Surrogate-model predictions

Crystal & Method & Remark & Result \\
\hline
tetragonal TiAl₃(001) on top of cubic SrHg(100) & ML-predicted r2SCAN+rVV10 & - & work of interfacial separation 2.34 J/m² \\
1T'-MoTe₂(001) on top of wurtz-stannite AgCd₂GaS₄(100) & ML-predicted r2SCAN+rVV10 & this method failed a lab check: work of separation & work of interfacial separation 0.32 J/m² \\
orthorhombic Ni₃B(001) on top of orthorhombic Nb₅B₆(010) & ML-predicted r2SCAN+rVV10 & - & work of interfacial separation 5.38 J/m² \\
MoO₂(1̄01) (tugarinovite structure) with an Os(0001) overlayer & ML-predicted r2SCAN+rVV10 & this method has passed no lab check, and failed one on pairs that react & work of separation (WoS) 1.58 J/m² \\
hexagonal LiO(112̄0) on top of tetragonal Sr₂ZnN₂(001) & ML-predicted r2SCAN+rVV10 & - & work of interfacial separation 1.5 J/m² \\
cubic CoAl(110) on top of C15 YPt₂(110) & ML-predicted r2SCAN+rVV10 & - & work of interfacial separation 3.43 J/m² \\
P6/mmm LaCu2(0001) on Fm-3m NiSi2(111) & ML-predicted r2SCAN+rVV10 & - & work of interfacial separation 2.89 J/m² \\
P6/mmm SrPd5(0001) on R-3 MgPdF6(01-12) & ML-predicted r2SCAN+rVV10 & this method failed a lab check: work of separation & work of interfacial separation 2.72 J/m² \\
Pnnm PtGe2(110) on P63/mmc Pt2B(10-10) & ML-predicted r2SCAN+rVV10 & - & work of interfacial separation 2.22 J/m² \\
Pm-3m Pd3Sn(111) on Pm-3m CsCl(110) & ML-predicted r2SCAN+rVV10 & this method failed a lab check: work of separation & work of interfacial separation 0.52 J/m² \\
cubic ZrB₁₂(111) on top of rhombohedral CaSnF₆(011̄2) & ML-predicted r2SCAN+rVV10 & this method failed a lab check: work of separation & work of interfacial separation 0.63 J/m² \\
cubic YSe(100) on top of cubic LaMg₂(110) & ML-predicted r2SCAN+rVV10 & - & work of interfacial separation 1.08 J/m² \\
Pbcn W2C(101) on Fm-3m Pb(111) & ML-predicted r2SCAN+rVV10 & - & work of interfacial separation 2.6 J/m² \\
Fm-3m Al(100) on Cmcm YSi(010) & ML-predicted r2SCAN+rVV10 & - & work of interfacial separation 1.79 J/m² \\
L12 HfIr₃(100) on top of orthorhombic Co₂Si(101) & ML-predicted r2SCAN+rVV10 & - & work of interfacial separation 5.15 J/m² \\
Pnma PdSi(011) on P42/mnm MoO2(101) & ML-predicted r2SCAN+rVV10 & - & work of interfacial separation 1.92 J/m² \\